A fitted model's guesses for known or invented materials (not simulated directly):

tetragonal Mn3SiNi2Ge3Mo (P4/mmm, #123) / ML-r²SCAN / elastic stiffness constant C44 67.2 GPa
orthorhombic Sr3Y2Mg (Cmmm, #65) / ML-r²SCAN / elastic stiffness constant C44 18.1 GPa
monoclinic Sr4LaMoN4 (C2/c, #15) / ML-r²SCAN / elastic stiffness constant C44 21.2 GPa
cubic ZrUMn2O (Pm-3m, #221) / ML-r²SCAN / elastic stiffness constant C44 71.5 GPa